Neural-network predictions (not calculations):

RbNb4O5F (No. 123) / ML-DFT-r2SCAN / B0 170 GPa
NaFe4In5Mo6O32 (No. 1) / ML-r2SCAN+U / B0 83 GPa
PtScTi2P4 (No. 164) / ML-DFT-r2SCAN / B0 137 GPa
Ag2WTiO6 (No. 146) / ML-DFT-r2SCAN / B0 126 GPa
Cu2ZnMo2O8 (No. 146) / ML-DFT-PBEsol / B0 60 GPa
Bi3TcO7 (No. 4) / ML-r2SCAN+rVV10 / B0 81 GPa
BaCr2VO6 (No. 63) / ML-r2SCAN+U / B0 103 GPa
VCa3 (No. 194) / ML-DFT-r2SCAN / B0 22.8 GPa